Estimates, from a fitted model

ML-estimated band gap [eV]:
RbSmCdTe₃ = 1.7
CoBr = 2.2
Cs4EuI6 = 3.2
Ca0.82Pr0.18MnO3 = 1.5
Cs₂Ba₅V₂As₂O₈ = 1.2
CsGa₅Hg₄S₁₂ = 2.6
Co4GaTaO8 = 2.6
Mo0.96S0.04O2 = 1.2
TbAlSBr₄ = 4.0
Cu₆AsS₅Cl (space group F-43m) = 1.5
Pr₆S₄Sb₀.₁₅N₂.₈₅Br = 1.9
Sn₂SbSe₀.₄₆S₁.₅₄I₃ = 1.5
Rb0.25Cs0.75Bi3S5 = 1.1
SrVAsO₆ = 2.7
K₂Y₂Ti₃O₁₀ = 3.4
Zn₀.₈Sr₀.₂S = 3.3
Ti₀.₃Zr₀.₇O₂ (space group Pbcn) = 3.8
B₃ErNa₆O₉ = 5.2
Y₂Te₃ (space group Pnma) = 1.0
Mn₀.₈GeMg₀.₂N₂ = 2.8
Se₀.₄₆Te₀.₅₄ = 0.9
CaZrO0.51S2.49 = 2.4
EuAl₂As₂ = 0.76
CeTi0.15Ge3.85Mn2O12 = 2.7
CsAg0.96Cu0.04Br2 = 3.4
Nd₆Hg(GeSe₇)₂ = 1.8
CoGaO₃ = 2.1
La₂Rh₂IO₉ = 1.7
BiTe2 = 0.16
CuSbNO₂ = 2.3
Ag2.9Cu0.1Te2Mn = 0.80
Li₂Ta₄O₁₁ = 4.3